Rough figures, taken from calculations and perturbed at random

| formula | space group | system | functional | remark | result |
|---|---|---|---|---|---|
| α-aluminium oxide | R-3c | H_i–F_O | approximate HSE06 | - | E(0/2+) - E_VBM 5.19 eV |
| cubic diamond (carbon) | - | C_i–Ge_C | approximate HSE06 | - | E(0/+) - E_VBM 0.68 eV |
| beta-gallia | C2/m | O_i defect | approximate HSE06 | - | E(2−/0) - E_VBM 3.29 eV |
| monoclinic HfO2 | P21/c | Mg on Hf's site next to Sr on Hf's site | approximate HSE06 | the host may rearrange around Mg_Hf–Sr_Hf(-2); Mg_Hf–Sr_Hf(-4) may not be converged | E(4−/2−) - E_VBM 2.51 eV |
| GaP (gallium(III) phosphide) | - | H_i–O_P | approximate HSE06 | at or just beyond a band edge in HSE06 | E(2−/0) - E_VBM 1.96 eV |
| 2H-molybdenum(IV) sulfide | - | P_S–P_S | approximate HSE06 | P_S–P_S(0) has its parts in two layers; P_S–P_S(-1) has its parts in two layers | acceptor ionization energy (−/0) 0.28 eV |
| InP (indium(III) phosphide) | - | As_In defect | approximate HSE06 | - | E(+/2+) - E_VBM 0.91 eV |
| α-quartz silicon dioxide | P3221 | Zr_Si defect | approximate HSE06 | - | acceptor ionization energy (−/0) 7.29 eV |
| monoclinic zirconium oxide | P21/c | Sr_Zr–Mg_Zr | approximate HSE06 | the host may rearrange around Mg_Zr–Sr_Zr(0); the host may rearrange around Mg_Zr–Sr_Zr(-2) | E(2−/0) - E_VBM 1.25 eV |
| AlN (aluminium nitride) | - | V_N–Mg_Al | approximate HSE06 | - | acceptor ionization energy (−/0) 4.69 eV |
| ordered Hf0.5Zr0.5O2 | Pc | W_Hf–Ga_Hf, compositionally ordered alloy | approximate HSE06 | some electrons of Ga_Hf–W_Hf(-4) may be the host's own; a level of Ga_Hf–W_Hf may be missing | E(4−/2−) - E_VBM 5.41 eV |
| diamond cubic Si | Fd-3m | S on Si's site next to a vacancy of Si | approximate HSE06 | - | E(0/+) - E_VBM 0.4 eV |
| rutile germanium oxide | - | H_i–N_O | approximate HSE06 | N_O–H_i(+4) may not be converged | E(+/4+) - E_VBM 0.36 eV |
| cubic boron monoarsenide | - | Si_B–Si_B | approximate HSE06 | - | E(+/2+) - E_VBM 1.14 eV |
| CdTe (cadmium(II) telluride) | - | As_Te–As_Te | approximate HSE06 | a lower state of As_Te–As_Te(+1) may be missing | E(+/2+) - E_VBM -0.25 eV |
| zircon (ZrSiO4) | - | V_Zr–V_O | approximate HSE06 | - | E(2−/0) - E_VBM 1.47 eV |
| cubic scandium(III) oxide | - | Zr_Sc–Al_Sc | approximate HSE06 | - | acceptor ionization energy (−/0) 4.58 eV |
| wurtzite GaN | P63mc | P on N's site next to interstitial N | approximate HSE06 | P_N–N_i(+5) has rearranged away from the named sites; P_N–N_i(+5) may not be converged; P_N–N_i(+3) has rearranged away from the named sites; the host may rearrange around P_N–N_i(+5) | E(3+/5+) - E_VBM 0.23 eV |
| hexagonal La2O3 | P-3m1 | F on O's site next to Si on La's site | approximate HSE06 | - | E(0/2+) - E_VBM 4.77 eV |
| α-beryllia | - | B_Be–B_Be | approximate HSE06 | - | E(2−/−) - E_VBM 7.94 eV |
| HfSiO4 (hafnium orthosilicate) | I41/amd | P_Si–N_O | approximate HSE06 | N_O–P_Si(+6) may not be converged; N_O–P_Si(+5) may not be converged; the host may rearrange around N_O–P_Si(+6) | E(5+/6+) - E_VBM 0.12 eV |
| zinc-blende GaAs | F-43m | Cu on Ga's site next to Se on As's site | approximate HSE06 | - | acceptor ionization energy (−/0) 0.65 eV |
| 4H-carborundum | - | C_i–As_Si | approximate HSE06 | - | E(+/2+) - E_VBM 1.11 eV |